According to ML-r2SCAN+rVV10, the (21-31) face of rhombohedral TbAg3Te3 (R-3) (remark: 4f levels left out) has an ionization potential of 5.13 eV.
At the ML-DFT (r2SCAN) level, the (100) face of monoclinic LiReO4 (P21) shows an ionization potential of 8.53 eV.
According to ML-DFT (r2SCAN), the (010) face of A-type Tm2SiO5 (remark: 4f levels left out) has an ionization potential of 6.85 eV.
At the ML-r2SCAN+rVV10 level, the (001) surface of Li2GdSiN3 (C2/m) shows an ionization potential of 3.31 eV.
According to ML-DFT (r2SCAN), the (10-10) face of trigonal ZnBe7O8 (P3m1) has an ionization potential of 6.51 eV.
At the ML-r2SCAN+rVV10 level, the (112) face of orthorhombic CsLaHgS3 (Cmcm) shows an ionization potential of 5.01 eV.
At the ML-DFT (r2SCAN) level, the (100) face of tetragonal LiZn2GaS4 (I-42m) shows an ionization potential of 6.45 eV.
According to ML-DFT (r2SCAN), the (110) surface of Ca3Sc2Si3O12 (Ia-3d) has an ionization potential of 5.62 eV.
According to ML-r2SCAN+rVV10, the (21-31) surface of Al3TlIn8Ga3BSb16 (R3c) has an ionization potential of 4.76 eV.
At the ML-r2SCAN+rVV10 level, the (100) face of tetragonal SrGaAlTe4 (P4/nbm) shows an ionization potential of 5.77 eV.
According to ML-DFT (r2SCAN), the (001) surface of GdCrOSe2 (Pnma) has an ionization potential of 5.21 eV.
At the ML-r2SCAN+rVV10 level, the (120) face of tetragonal GaIn4P5 (I-4) shows an ionization potential of 5.42 eV.
According to ML-DFT (r2SCAN), the (212) surface of Nd2GeO2(LaO3)2 (P-42m) (remark: 4f levels left out) has an ionization potential of 5.58 eV.
At the ML-DFT (r2SCAN) level, the (112) surface of Ca2LaAgF8 (I4/mmm) shows an ionization potential of 6.13 eV.
At the ML-DFT (r2SCAN) level, the (100) face of orthorhombic Ga2SbAs (Pmn21) shows an ionization potential of 4.86 eV.
According to ML-DFT (r2SCAN), the (2-1-12) face of trigonal Li2ThBr6 (P-31m) has an ionization potential of 7.64 eV.
At the ML-DFT (r2SCAN) level, the (100) face of tetragonal ZnAl2SnN4 (P-4) shows an ionization potential of 5.21 eV.
At the ML-DFT (r2SCAN) level, the (10-14) surface of YCr(BO3)2 (R-3) shows an ionization potential of 5.76 eV.
At the ML-DFT (r2SCAN) level, the (0001) face of rhombohedral Ba(PF6)Cl (R3m) shows an ionization potential of 8.09 eV.
According to ML-r2SCAN+rVV10, the (010) face of orthorhombic Cs2LiPO4 (Cmc21) has an ionization potential of 3.77 eV.
At the ML-DFT (r2SCAN) level, the (121) face of orthorhombic Rb2ZnBr4 (Pnma) shows an ionization potential of 6.59 eV.
At the ML-r2SCAN+rVV10 level, the (103) surface of LiH (I4/mmm) shows an ionization potential of 4.94 eV.
According to ML-DFT (r2SCAN), the (10-10) face of hexagonal AlSb (P63mc) has an ionization potential of 5.09 eV.
At the ML-DFT (r2SCAN) level, the (113) face of monoclinic Mg5SnO4(BO3)2 (P2/m) shows an ionization potential of 5.70 eV.
At the ML-DFT (r2SCAN) level, the (110) face of tetragonal NaCaBi (P4/nmm) shows an ionization potential of 3.28 eV.
According to ML-DFT (r2SCAN), the (101) face of perovskite SmScO3 (remark: 4f levels left out) has an ionization potential of 5.40 eV.
At the ML-DFT (r2SCAN) level, the (11-20) face of rhombohedral Bi6SeO12 (R-3) shows an ionization potential of 5.00 eV.
According to ML-DFT (r2SCAN), the (021) surface of La8Sc7CrO24 (P-1) has an ionization potential of 4.73 eV.
At the ML-r2SCAN+rVV10 level, the (010) face of orthorhombic MoSeO4 (Pbam) shows an ionization potential of 6.50 eV.
According to ML-DFT (r2SCAN), the (100) surface of Ta2Te2O11 (C2/c) has an ionization potential of 7.57 eV.
At the ML-r2SCAN+rVV10 level, the (11-1) face of monoclinic SnIr2S5 (P2/m) shows an ionization potential of 5.53 eV.
At the ML-r2SCAN+rVV10 level, the (40-3) face of monoclinic K4MgSiP4 (C2/c) shows an ionization potential of 2.69 eV.